Rough figures, taken from calculations and perturbed at random

## 4H-SiC, single C vacancy as a nearest neighbour of a vacant Si site
approximate HSE06 results
thermodynamic -1/-2 level above the valence band: 2.61 eV

## wurtzite GaN, Ca_Ga substitutional defect next to C substituting for N
approximate HSE06 results
remark: C_N–Ca_Ga(+4) may not be converged
transition level above valence band (+4/+2): 0.97 eV

## alpha-Al2O3 in R-3c, F in place of one O atom next to a vacancy on the O site
approximate HSE06 results
energy of the +2/+1 transition above the valence band top: 3.74 eV

## zircon, ZrSiO4, vacancy on the O sublattice paired with an extra H atom between lattice sites at nearest-neighbour distance
approximate HSE06 results
remark: the atom fills the vacancy
+1/-1 charge-state transition energy above the VBM: 5.73 eV

## zircon-type HfSiO4, nearest-neighbour pair of the V_O defect and Al on the Si sublattice
approximate HSE06 results
ε(+1/0) above the valence band maximum: 3.61 eV

## baddeleyite-type HfO2, complex of Ca substituting for Hf and a S_O substitution
approximate HSE06 results
+2/0 level, VBM-referenced: 1.75 eV

## monoclinic ZrO2, Sr at a Zr site beside N replacing an O atom
approximate HSE06 results
remark: N_O–Sr_Zr(0) has rearranged away from the named sites; the host may rearrange around N_O–Sr_Zr(0)
transition level above valence band (+2/0): 2.27 eV

## HfZrO4 in Pc, nearest-neighbour configuration of the La_Zr substitutional defect and Ga substituting for Hf, an ordered alloy
approximate HSE06 results
remark: some electrons of Ga_Hf–La_Zr(-4) may be the host's own; the host may rearrange around Ga_Hf–La_Zr(-4)
transition level above valence band (-2/-4): 5.26 eV

## zinc-blende BAs, Si at a site normally held by B paired with As on the B sublattice at nearest-neighbour distance
approximate HSE06 results
+2/+1 level relative to the VBM: 0.68 eV

## wurtzite AlN, Y occupying one Al site paired with substitutional S on the N site at nearest-neighbour distance
approximate HSE06 results
transition level for +1/0 relative to the VBM: 5.37 eV

## zinc-blende SiGe, Ga on Si's site next to interstitial F, an ordered alloy
approximate HSE06 results
remark: Ga_Si–F_i(0) can rearrange into a lower defect; Ga_Si–F_i can rearrange into a lower defect
0/-2 charge-state transition energy above the VBM: 0.77 eV

## B4 ZnO, Cl_O substitution next to a vacant zinc site
approximate HSE06 results
transition level above valence band (+1/0): 0.26 eV

## 2H-WS2 in P63/mmc, nearest-neighbor pair of a hydrogen atom at an interstitial site and chlorine at a sulfur site
approximate HSE06 results
ε(+2/0) − E_V: 0.46 eV

## 2H-MoS2, complex of the Mo monovacancy and one O atom in place of a host S atom at nearest-neighbour separation
approximate HSE06 results
remark: O_S–v_Mo(-3) may not be converged; at or just beyond a band edge in HSE06
transition level above valence band (-2/-3): 0.96 eV

## hexagonal La2O3 in P-3m1, complex of Hf replacing a La atom and a Si atom occupying a La site
approximate HSE06 results
remark: the host may rearrange around Hf_La–Si_La(+4)
+4/+2 charge-state transition energy above the VBM: 0.82 eV

## diamond, vacant C site
approximate HSE06 results
-1/-2 level, VBM-referenced: 4.64 eV